# Estimates from a network trained on simulations for possibly hypothetical materials (not first-principles results)

With ML-r2SCAN meta-GGA, we obtain for Zr₆Tc₅Au (space group Immm, #71) a free-carrier plasma frequency of 4.6 eV.

Calculations on HfAg₂Zn₉ (space group R3̄m, #166) with ML-r2SCAN meta-GGA yield a free-carrier plasma frequency of 4.0 eV.

Calculations on Ti₄CSb₂Si (space group P3̄m1, #164) with ML-r2SCAN meta-GGA yield a free-carrier plasma frequency of 3.6 eV.

With ML-r2SCAN meta-GGA, we obtain for CuGaBi₂ (space group P3m1, #156) a free-carrier plasma frequency of 6.2 eV.

Calculations on La₁₂Ag₃Mo₂Pd₁₁Au₈ (space group Immm, #71) with ML-r2SCAN meta-GGA yield a free-carrier plasma frequency of 2.4 eV.

With ML-r2SCAN meta-GGA, we obtain for NbIr₆V (space group P4/mmm, #123) a free-carrier plasma frequency of 5.3 eV.

Calculations on Ti₂P₃ (space group I4/mmm, #139) with ML-r2SCAN meta-GGA yield a free-carrier plasma frequency of 4.2 eV.

Calculations on HoPt₁₃ (space group Cm, #8) with ML-r2SCAN meta-GGA yield a free-carrier plasma frequency of 4.1 eV.

Calculations on TiZnPd₁₄ (space group Pna2₁, #33) with ML-r2SCAN meta-GGA yield a free-carrier plasma frequency of 3.6 eV.

With ML-r2SCAN meta-GGA, we obtain for SrPdZn4 (space group Cmcm) a free-carrier plasma frequency of 4.8 eV.

Calculations on Ni₈B₉W₄ (space group P2/m, #10) with ML-r2SCAN meta-GGA yield a free-carrier plasma frequency of 2.9 eV.

Calculations on ordered HgTe₀.₇₅S₀.₂₅ (space group P4̄m2, #115) with ML-r²SCAN+rVV10 yield a free-carrier plasma frequency of 0.4 eV.

Calculations on Ba₃WN₃ (space group P6₃/m, #176) with ML-r2SCAN meta-GGA yield a free-carrier plasma frequency of 1.3 eV.

With ML-r2SCAN meta-GGA, we obtain for Ti₃AgN (space group Cmcm, #63) a free-carrier plasma frequency of 2.8 eV.

With ML-r2SCAN meta-GGA, we obtain for Sc₂Y₅Ti (space group Cmcm, #63) a free-carrier plasma frequency of 1.7 eV.

Calculations on MgAu3 (space group Pm-3m) with ML-r²SCAN, from the Fermi surface yield a direction-averaged plasma frequency of 8.3 eV.

Calculations on PaMnTeP2 (space group R-3m) with ML-r2SCAN meta-GGA yield a free-carrier plasma frequency of 2.1 eV.

With ML-r2SCAN meta-GGA, we obtain for YTi₂MnZn₂Ir (space group Cmcm, #63) a free-carrier plasma frequency of 2.3 eV.

With ML-r2SCAN meta-GGA, we obtain for TiNi₂ (space group Immm, #71) a free-carrier plasma frequency of 4.3 eV.

Calculations on La₃Al₂ (space group Immm, #71) with ML-r2SCAN meta-GGA yield a free-carrier plasma frequency of 2.8 eV.

Calculations on Mo₂Ta₂C₃ (space group C2/m, #12) with ML-r2SCAN meta-GGA yield a free-carrier plasma frequency of 4.2 eV.

With ML-r2SCAN meta-GGA, we obtain for PdCu₆Sn (space group P6̄m2, #187) a free-carrier plasma frequency of 5.9 eV.

With ML-r2SCAN meta-GGA, we obtain for BaNiPdIn₂ (space group I4̄m2, #119) a free-carrier plasma frequency of 4.5 eV.

Calculations on Pd₂Be (space group I4/mmm, #139) with ML-r2SCAN meta-GGA yield a r2SCAN plasma frequency of 7.2 eV.